Machine-learning estimates, not calculations

Q: What does estimated HSE06 give for S_O + V_O complex with charge -2 in HfO2 (polar orthorhombic)?
A: The migration energy is 3.29 eV.

Q: What does surrogate HSE06 give for Nb on Zn's site next to Sn on Zn's site in wurtzite ZnO?
A: The neutral-state association energy is 0.28 eV.

Task: estimate the ML-estimated HSE06 result for the 1NN complex of Hf occupying one Si site with Y occupying one Si site in beta-Si3N4.
Answer: binding energy (positive if they attract) (Fermi level at the conduction band's bottom) -0.96 eV

Task: estimate the ML-estimated HSE06 result for the first-neighbour pair formed by an interstitial H atom and Y on the Si sublattice in α-quartz SiO2.
Answer: binding energy (attraction positive) for Y_Si(+1) + H_i(+1) → Y_Si–H_i(+2) 0.7 eV